crystal & symmetry & theory & birefringence Δn at long wavelengths \\
\hline
C9H10F6O5 & P21, #4 & ML-r²SCAN+rVV10 shifted to the HSE06 gap & 0.037 \\
ordered Rb0.5Li0.5BiW2O8 & C2/c, #15 & ML-r²SCAN shifted to the HSE06 gap + spin-orbit coupling & 0.072 \\
KSnCl3 (potassium tin chloride) & Pm, #6 & ML-r²SCAN+rVV10 shifted to the HSE06 gap & 0.086 \\
CaWO5 (calcium tungsten oxide) & C2/c, #15 & ML-r²SCAN+U shifted to the HSE06 gap & 0.137 \\
NaMnGaTe3 (sodium manganese gallium telluride) & Cm, #8 & ML-r²SCAN+rVV10 shifted to the HSE06 gap & 0.123 \\
CsSbUO6 & Imma, #74 & ML-r²SCAN shifted to the HSE06 gap + spin-orbit coupling & 0.0271 \\
C18H30Ag6As4O18S2 & I-4, #82 & ML-r²SCAN+rVV10 shifted to the HSE06 gap & 0.0191 \\
SrHgPb4Br4O4 & I222, #23 & ML-r²SCAN shifted to the HSE06 gap + spin-orbit coupling & 0.081 \\
Ac2ZrP2N6 & R-3m, #166 & ML-r²SCAN shifted to the HSE06 gap & 0.074 \\
K2TlBr3 (potassium thallium bromide) & Immm, #71 & ML-r²SCAN shifted to the HSE06 gap + spin-orbit coupling & 0.046 \\
ordered CuSe0.5S1.5 & Cc, #9 & ML-r²SCAN shifted to the HSE06 gap & 0.37 \\
Ho2VPbCl4O4 & Pc & ML-r²SCAN+rVV10 shifted to the HSE06 gap & 0.047 \\
CoTl2Cr3S8 (cobalt thallium chromium sulfide) & R3m, #160 & ML-r²SCAN shifted to the HSE06 gap & 0.167 \\
Gd3NiAlS7 (gadolinium nickel aluminum sulfide) & P63, #173 & ML-r²SCAN shifted to the HSE06 gap & 0.0265 \\
Pb12H18SrN8O10 & C2, #5 & ML-r²SCAN+rVV10 shifted to the HSE06 gap & 0.092 \\
BaThBr6 (barium thorium bromide) & Pmma, #51 & ML-r²SCAN+rVV10 shifted to the HSE06 gap & 0.059 \\
Lu3Mg4ScIn4O16 & P-62c & ML-r²SCAN shifted to the HSE06 gap & 0.0155 \\
Cs2Ti5O11 (cesium titanium oxide) & C2/m, #12 & ML-r²SCAN shifted to the HSE06 gap & 0.097 \\
Hg3BeTe4 & I-42m & ML-r²SCAN shifted to the HSE06 gap + spin-orbit coupling & 0.043 \\
Al6S7 (aluminum sulfide) & P21/m, #11 & ML-r²SCAN shifted to the HSE06 gap & 0.098 \\
CdAlF5 & Immm & ML-r²SCAN shifted to the HSE06 gap & 0.0152 \\
SrN2Cl2 & C2/m, #12 & ML-r²SCAN+rVV10 shifted to the HSE06 gap & 0.089 \\
Na3Sr2NbSe6 & C2/m & ML-r²SCAN+rVV10 shifted to the HSE06 gap & 0.185 \\
VAgF6 (vanadium silver fluoride) & R-3, #148 & ML-r²SCAN shifted to the HSE06 gap & 0.054 \\
K6NaScTi2B4Te14 & P-42m, #111 & ML-r²SCAN+rVV10 shifted to the HSE06 gap & 0.216 \\
Ca5Pb3Zr8O24 (calcium lead zirconium oxide) & R3, #146 & ML-r²SCAN shifted to the HSE06 gap & 0.0181 \\
SrGaNbO5 (strontium gallium niobium oxide) & C2/c, #15 & ML-r²SCAN shifted to the HSE06 gap & 0.050 \\
Ca4Sm4Zn3PtO15 & P63mc, #186 & ML-r²SCAN shifted to the HSE06 gap & 0.0225 \\
Al4Ge3O12 & P2/m, #10 & ML-r²SCAN shifted to the HSE06 gap & 0.033 \\
MgZrF6 (magnesium zirconium fluoride) & R-3, #148 & ML-r²SCAN shifted to the HSE06 gap & 0.0034 \\
Cs2Pb(SH)6 & P-1, #2 & ML-r²SCAN shifted to the HSE06 gap & 0.070 \\
Na2ThF6 & P321 & ML-r²SCAN shifted to the HSE06 gap & 0.0070 \\